Machine-learning estimates, not calculations

m-HfO₂, Be–F defect pair (Beᵢ–F(O)) by ML-HSE06 (remark: shallow levels aren't counted) -> charge-state transition level (-/3-) referenced to the VBM 5.61 eV